Crystal; System; Functional; Solution enthalpy referenced to the pure solute element [eV]
fcc germanium; As at infinite dilution; ML-DFT (r2SCAN); 0.21